Within ML-PBEsol + spin-orbit coupling, ZnCu$_3$Ni$_3$ [P6$_3$/m, no. 176] is found to have a room-temperature resistivity of 7 μΩ·cm. IrSrF$_6$ [R$\bar{3}$, no. 148] was studied in ML-r²SCAN, where its formation energy from the elements equals -2.6 eV atom⁻¹. CoZnBr$_4$ [C222$_1$, no. 20] was studied in ML-r²SCAN+U+rVV10, where its electron effective mass m* equals 19 m0. a NbAl$_3$/Ge(001) Schottky contact was studied in ML-r²SCAN, where its interfacial energy per unit area (γ$_{int}$) equals 1.3 J m-2. Within ML-r²SCAN, amorphous Mg64Sr32As4 oxide (remark: a learned potential made the glass) is found to have an energy of formation of -2.8 eV atom⁻¹. Within ML-r²SCAN, the (116) Ag$_2$SrP$_2$ surface [I4/mmm, no. 139] is found to have a work function of 3.8 eV. CuZn(110) on Li3PO4(110) (lithiophosphate structure) was studied in ML-r²SCAN+rVV10 with HSE06 band edges, where its n-SBH equals 4.8 eV. Ti$_3$Ba$_4$O$_{10}$ [I4/mmm, no. 139] (at 300 K) was studied in ML-r²SCAN, where its isotopically pure lattice thermal conductivity equals 4 W/(m K).